Estimated by a model fitted to DFT

rutile GeO₂ in P4₂/mnm, #136, fluorine incorporated on the oxygen sublattice next to lithium incorporated on the germanium sublattice / ML-HSE06 / E_bind (energy cost of separating the pair) for (F_O–Li_Ge)[2+] formed from F_O[+] + Li_Ge[+] 0.69 eV
monoclinic HfO2 in P21/c, Be on Hf's site next to interstitial K / ML-HSE06 / E_bind (energy cost of separating the pair) for (Be_Hf–Kᵢ)[−] formed from Be_Hf[2−] + Kᵢ[+] 1.72 eV